# Output of a DFT surrogate for materials that may not exist (not simulated directly)

Formula & Space group & Functional & Hole effective mass m$_{p}$* [m₀] \\
\hline
triclinic C$_{21}$H$_{14}$BrFO$_{2}$ & P$\bar{1}$ & ML-r2SCAN+rVV10 & 9 \\
orthorhombic AlSr$_{2}$SbO$_{5}$ & Pbcm & ML-r2SCAN & 3 \\
rhombohedral MgCl$_{2}$ & R$\bar{3}$m & ML-r2SCAN+rVV10 & 2.3 \\
rhombohedral SrNi$_{2}$TeO$_{6}$ & R3 & ML-r2SCAN+U & 10 \\
orthorhombic Ti$_{3}$Er$_{4}$O$_{12}$ & Pmma & ML-r2SCAN & 4 \\
triclinic LiCuO$_{2}$ & P$\bar{1}$ & ML-r2SCAN & 2.7 \\
orthorhombic TeS$_{7}$Cl$_{2}$ & Pnma & ML-r2SCAN+rVV10 & 2.9 \\
Cr5Mo2AuO14 & P21 & ML-r2SCAN+U & 7 \\